Estimated by a model fitted to DFT

{"formula": "ZrO2", "case": "+2 state of Ge_i, monoclinic", "xc": "estimated HSE06", "rate-limiting migration barrier [eV]": 2.94}
{"formula": "TiO2", "sg": "P42/mnm", "case": "migration of interstitial Pd, rutile, charge +4", "xc": "ML-predicted HSE06", "hopping barrier for long-range diffusion [eV]": 1.68}
{"formula": "ZnTe", "case": "interstitial P atoms in charge state +1, zinc-blende", "xc": "ML-estimated r2SCAN", "migration enthalpy [eV]": 0.55}
{"formula": "hafnon, HfSiO4", "case": "Te on the O site paired with a O vacancy carrying total charge 0", "xc": "estimated r2SCAN", "migration barrier [eV]": 4.31}
{"formula": "BeO", "sg": "P63mc", "case": "migration of interstitial Mo, wurtzite, charge +1", "xc": "ML-predicted HSE06", "migration barrier [eV]": 1.87}
{"formula": "AlAs", "case": "Zr_Al-V_Al pair in the -2 charge state, zinc-blende", "xc": "ML-predicted r2SCAN", "activation energy for migration [eV]": 1.96}